A fitted model's guesses for known or invented materials (not first-principles results).

Crystal & Symmetry & System & Method & Surface formation energy [J/m^2] \\
\hline
BiO$_3$Pr(100) surface & No. 62 & - & ML-r2SCAN+rVV10 & 0.84 \\
Al$_2$Ca$_2$Hf$_2$MgO$_{10}$(10$\bar{1}$0) surface & No. 159 & - & ML-r2SCAN+rVV10 & 1.61 \\
Al$_4$CdSSb$_4$(11$\bar{2}$6) surface & No. 160 & - & ML-r²SCAN & 0.69 \\
Ag$_2$Al$_2$Ta(105) surface & No. 139 & - & ML-r²SCAN & 1.40 \\
O4PtCd & F-43m & (111) surface & ML-r²SCAN & 0.69 \\
AuBa$_6$Ir$_2$(2$\bar{1}$$\bar{1}$2) surface & No. 162 & - & ML-r²SCAN & 0.35 \\
Ag$_3$Ca$_8$Pt$_4$(10$\bar{1}$) surface & No. 8 & - & ML-r²SCAN & 0.67 \\
AgLiCdSiSe4 & I-4 & (001) surface & ML-r²SCAN & 0.42 \\
Au$_2$Ca$_2$Sr(110) surface & No. 36 & - & ML-r²SCAN & 0.61 \\
Ga$_2$NNb(010) surface & No. 12 & - & ML-r²SCAN & 1.00 \\
Y2Si3O3N4 & P-421m & (210) surface & ML-r²SCAN & 1.89 \\
Li16Zn8In16O37S2 & P1 & (1-10) surface & ML-r2SCAN+rVV10 & 1.10 \\
CoFe$_4$Ga$_5$(111) surface & No. 83 & - & ML-r²SCAN & 1.52 \\
Al$_8$Cu$_4$Np(101) surface & No. 1 & - & ML-r²SCAN & 1.39 \\
Mn3Rh4Si & I4/mmm & (103) surface & ML-r²SCAN & 2.21 \\
InLiSe$_2$(11$\bar{2}$8) surface & No. 194 & - & ML-r²SCAN & 0.35 \\